All values below are estimates from a machine-learned model of what the named method would give, not calculations or measurements. Some random noise has been added.

Within ML-predicted HSE06, the binding energy Eb for neutral pair from neutral constituents (positive = bound) for a V_N-Mnᵢ pair in h-BN (P6₃/mmc) comes to about 3.7 eV.
The ML-predicted HSE06 number for the binding energy (positive if they attract) (between neutral defects) of Sb on Te's site next to interstitial Mo in ZnTe (F-43m) is about 2.0 eV.
The value we adopt for the ML-predicted HSE06 pairing energy for neutral defects (positive means attraction) of a defect pair of H replacing O and F in an interstitial position in C-type scandium oxide is 2.2 eV.
As for Cl on S's site next to interstitial Cr in 2H-MoS2 (P63/mmc), the binding energy of the complex (neutral defects, positive means attraction) with ML-predicted HSE06 comes out at 0.29 eV.
Estimated binding energy Eb (positive = bound) for neutral defects for the complex formed by Fe replacing Al and Cr at an interstitial site in aluminum nitride (ML-predicted HSE06): 2.79 eV.
ML-predicted HSE06 | a defect pair of Mn incorporated on the Zn sublattice and Ge incorporated on the Zn sublattice in cubic ZnS | E_bind (neutral pair from neutral constituents, positive = bound) | 1.31 eV
Here the complex binding energy for neutral defects (energy released on pairing) for substitutional chlorine on the oxygen site next to substitutional arsenic on the beryllium site in wurtzite beryllia is given by ML-predicted HSE06 as -0.1 eV.
With exchange and correlation described by ML-predicted HSE06, the binding energy E$_b$ (neutral defects, positive if bound) for a complex of Ga-site Au and Ga-site Mg in gallium(III) phosphide (GaP) is about 0.41 eV.
